Estimates from a network trained on simulations for possibly hypothetical materials

| Compound | Symmetry | Theory | Result |
|---|---|---|---|
| Sc$_3$Ti$_5$Al$_6$V$_6$Pd$_{12}$ | P3m1 | ML-r2SCAN | lowest plasma frequency 1.05 eV |
| C$_9$H$_{10}$O$_4$ (100) | Aea2 | ML-r2SCAN | tensile surface stress averaged over directions 0.09 N/m |